AgGaO2 [Pna21], O-site C (C_O) by ML-HSE (remark: further charges may be stable) => trap level Et − Ev (+/0) 0.99 eV
Na2O5Si2 [P21], O self-interstitial (O_i) by ML-r2SCAN with HSE06 band edges (remark: further charges may be stable) => trap level Et − Ev (+/0) 1.06 eV
GaNbO4 [C2/m], interstitial H by ML-DD-RSH-CAM (remark: further charges may be stable) => trap level Et − Ev (+/0) 4.87 eV
O21S6Sb2 [P-1], O-site N (N_O) by ML-HSE (remark: further charges may be stable) => trap level Et − Ev (+/0) 0.66 eV
Rb2Li2ZnCdSn2S8 [C2], Sn on Li's site by ML-HSE (remark: further charges may be stable) => trap level Et − Ev (+/0) 2.52 eV
Zn4O(NO4)2 [P21/c], interstitial O by ML-r2SCAN with HSE06 band edges (remark: further charges may be stable) => trap level Et − Ev (+/0) 0.74 eV
SSeZr [P213], Zr-site Ru (Ru_Zr) by ML-r2SCAN with HSE06 band edges (remark: further charges may be stable) => trap level Et − Ev (+/0) 0.39 eV
Ge2I6O3Si [P-1], I self-interstitial (I_i) by ML-r2SCAN with HSE06 band edges (remark: further charges may be stable) => trap level Et − Ev (+/0) 1.14 eV
B2H3N19Sn6Ta6 [C2/c], antisite N on the H sublattice (N_H) by ML-HSE (remark: further charges may be stable) => trap level Et − Ev (+/0) 0.60 eV
AsCa [P-62m], As-site Se (Se_As) by ML-HSE (remark: further charges may be stable) => trap level Et − Ev (+/0) 0.10 eV
GaN3Y2 [C2/c], vacancy on the N sublattice (V_N) by ML-DD-RSH-CAM (remark: further charges may be stable) => trap level Et − Ev (+/0) 2.76 eV
LiSbS2 [P-3m1], S vacancy by ML-HSE (remark: further charges may be stable) => trap level Et − Ev (+/0) 0.82 eV
AsSr [P-62m], As-site Si (Si_As) by ML-HSE (remark: further charges may be stable) => trap level Et − Ev (+/0) 0.18 eV
BiLi7S2 [Pnma], S self-interstitial (S_i) by ML-HSE (remark: further charges may be stable) => trap level Et − Ev (+/0) 0.13 eV
F12Sb2Sr [P-1], Sb-site Sn (Sn_Sb) by ML-HSE (remark: further charges may be stable) => trap level Et − Ev (+/0) 0.91 eV
Sb10Se19 [P42/n], Se-site F (F_Se) by ML-HSE (remark: further charges may be stable) => trap level Et − Ev (+/0) 1.02 eV
BaCu2SnS4 [P3121], In on Sn's site by ML-HSE (remark: further charges may be stable) => trap level Et − Ev (+/0) 0.04 eV
Ba3O12SrW2Zn2 [R3m], Zn-site Al (Al_Zn) by ML-HSE (remark: further charges may be stable) => trap level Et − Ev (+/0) 3.97 eV
Cu2HgSiTe4 [I-42m], Ni on Si's site by ML-HSE (remark: further charges may be stable) => trap level Et − Ev (+/0) 0.01 eV
As4CdMgSn2 [I-4], vacancy on the Cd sublattice (V_Cd) by ML-HSE (remark: further charges may be stable) => trap level Et − Ev (+/0) 0.35 eV
Sr7CaTi8O24 [C2/m], Ti vacancy by ML-HSE (remark: further charges may be stable) => trap level Et − Ev (+/0) 1.02 eV
Ga2Mg3O6 [Pmma], antisite Ga on the O sublattice (Ga_O) by ML-HSE (remark: further charges may be stable) => trap level Et − Ev (+/0) 3.42 eV
CuSeTl [Pnma], Cu-site Mg (Mg_Cu) by ML-r2SCAN+rVV10 with HSE06 band edges (remark: further charges may be stable) => trap level Et − Ev (+/0) 0.82 eV
Al2As4Sr3 [C2/c], antisite As on the Al sublattice (As_Al) by ML-DD-RSH-CAM (remark: further charges may be stable) => trap level Et − Ev (+/0) 0.48 eV